Estimated by a model fitted to DFT

According to surrogate HSE06, Li on Ga's site next to interstitial C in wurtzite GaN has a binding energy (positive if they attract) (Li_Ga(-1) + C_i(+1) → Li_Ga–C_i(0)) of 3.59 eV.

At the ML-estimated HSE06 level, a complex of Li substituting for Si and Li at a Si site in α-quartz SiO2 shows a defect-pair binding energy for Li_Si(0) + Li_Si(0) → Li_Si–Li_Si(0) of 4.39 eV.

According to estimated r2SCAN, Te hopping via vacancies in MgO [Fm-3m] (rock-salt, on O's site, paired with a vacancy of O, charge +2) has a migration barrier of 3.47 eV.

At the ML-estimated r2SCAN level, Si on interstitial sites, q = -2 in zinc-blende GaAs shows a kinetic barrier to long-range diffusion of 0.92 eV.

At the ML-predicted HSE06 level, one Mg atom in place of a host C atom and substitutional Zn on the C site on neighbouring sites in diamond (remark: shallow levels aren't counted) shows a thermodynamic 0/-1 level above the valence band of 2.7 eV.

According to ML-estimated r2SCAN, Re_Al + V_Al complex in charge state +1 in θ-Al2O3 has a hopping barrier for long-range diffusion of 3.13 eV.

At the ML-estimated HSE06 level, the Mo_Ga substitutional defect as a nearest neighbour of S occupying one O site in β-Ga2O3 [C2/m] (remark: shallow levels aren't counted) shows a transition level above valence band (+2/+1) of 1.97 eV.

At the ML-predicted HSE06 level, the Ca_In-W_In pair in cubic In2O3 shows a neutral complex dissociation energy of 3.34 eV.

According to ML-predicted HSE06, the Ga-on-N substitution immediately neighbouring a single Se atom replacing N in beta-Si3N4 [P63/m] has a binding energy (positive if they attract) (between neutral defects) of 1.89 eV.

At the ML-estimated r2SCAN level, Mg migration by the interstitial mechanism in La2O3 [P-3m1] (hexagonal, charge 0) shows a migration enthalpy of 0.9 eV.

According to ML-estimated HSE06, the first-neighbour pair formed by one Na atom in an interstitial position and one As atom in place of a host Sb atom in zinc-blende GaSb has a binding energy (positive if they attract) (As_Sb(0) + Na_i(+1) → As_Sb–Na_i(+1)) of -0.03 eV.

At the ML-HSE06 level, a vacant Sn site adjacent to Li on the Sn sublattice in rutile SnO2 [P42/mnm] shows an energy gain upon Li_Sn(0) + v_Sn(0) → Li_Sn–v_Sn(0) of 2.18 eV.

According to surrogate r2SCAN, Se hopping via vacancies in LiTaO3 [R3c] (rhombohedral, on O's site, paired with a vacancy of O, charge +2) has a migration barrier of 2.3 eV.

At the surrogate HSE06 level, the 1NN complex of a single Ta atom replacing Zn with an empty O lattice site in wurtzite ZnO [P63mc] shows a binding energy at E_F = mid-gap of -0.79 eV.

According to ML-estimated HSE06, the first-neighbour pair formed by an interstitial Cl atom and the S-on-N substitution in h-BN has a binding energy associated with S_N(+1) + Cl_i(+1) → S_N–Cl_i(+2) of -1.13 eV.

At the ML-estimated HSE06 level, the Sc-on-C substitution and the Mg-on-Si substitution side by side in 4H-SiC [P63mc] shows an equilibrium binding energy at the valence band's top of 2.41 eV.

At the ML-estimated HSE06 level, the Hf interstitial carrying total charge +4 in AlN (wurtzite) shows a migration energy of 1.95 eV.

According to ML-estimated HSE06, a Be atom occupying a Hf site next to a La_Hf substitution in baddeleyite-type HfO2 (remark: shallow levels aren't counted) has a -1/-3 level, VBM-referenced of 2.08 eV.

At the ML-HSE06 level, a Ca_Ti substitution next to yttrium replacing a titanium atom in rutile TiO2 shows a pair binding energy (Ca_Ti(0) + Y_Ti(-1) → Ca_Ti–Y_Ti(-1)) of 0.22 eV.

According to ML-HSE06, the nearest-neighbour pair of Ni at an interstitial site and Nb occupying one Zn site in zinc-blende ZnTe has a binding energy for E_F pinned at the conduction band's bottom of 0.34 eV.

According to ML-predicted r2SCAN, vacancy-mediated S_O (V_O partner), q = 0 in GeO2 [P42/mnm] (rutile) has a migration barrier of 3.66 eV.

According to estimated HSE06, one Ag atom in place of a host Si atom and an interstitial Co atom side by side in diamond cubic Si (remark: shallow levels aren't counted) has a ε(0/-1) referenced to the valence band edge of 0.8 eV.

At the estimated r2SCAN level, mobile interstitial P with charge -1 in zinc-blende AlAs shows a kinetic barrier to long-range diffusion of 0.92 eV.

According to ML-estimated HSE06, the I interstitial carrying total charge -1 in ZnSe [F-43m] (zinc-blende) has a migration barrier of 0.97 eV.